- In4C(010) surface (P-1, no. 2): ML-r2SCAN work function 3.90 eV
- Y3RhSn5 (P-62m), Sn and Rh on each other's sites, charge: 0: ML-r2SCAN energy to exchange two nearby atoms 1.30 eV
- La2OSe2 (P2, no. 3): ML-HSE06 electronic permittivity 6.08
- Os (0001) on a Si-terminated W5Si3 (110) (W5Si3 structure) substrate: ML-r²SCAN+rVV10 (remark: this method failed a lab check) work of separation 4.40 J/m²
- hexagonal WSe2 (0001) deposited on tetragonal CdSiAs2 (101): ML-r²SCAN+rVV10 with HSE06 band edges valence offset (film less substrate) -0.33 eV
- melilite-type Er2Be2SiO7(102) surface, from the bulk band edges: ML-r2SCAN (remark: 4f levels left out) ionization potential 7.03 eV
- SrMgP2 (P-62m), Ge on P's site: ML-DD-RSH-CAM (remark: further charges may be stable) transition level above valence band (+1/0) 0.24 eV
- ZrPdPt2 (Cmcm, no. 63): ML-r2SCAN resistivity at 300 K 15.6 μΩ cm
- Mo2N/6H-SiC (0001): ML-r²SCAN with HSE06 band edges (remark: this method failed a lab check) electron barrier 1.19 eV
- MgMoO4 (C2/m, no. 12), fluorine substituting for oxygen: ML-HSE06 (remark: further charges may be stable) transition level above valence band (0/-1) 4.96 eV
- Ga7As48Te37S8 glass: ML-r²SCAN+D3 (remark: a learned potential made the glass) formation energy 0.02 eV/atom
- Ba2MgGa4Sn3(100) surface (P-4m2, no. 115): ML-r2SCAN work function 3.56 eV